# Neural-network predictions (not calculations)

* MgCd4S5 (I-4), Zn atom occupying a Mg lattice site (Zn_Mg), in the growth that favours it most: ML-r2SCAN+rVV10 with HSE06 band edges (remark: further charges may be stable) formation energy with Fermi level in mid gap 0.0 eV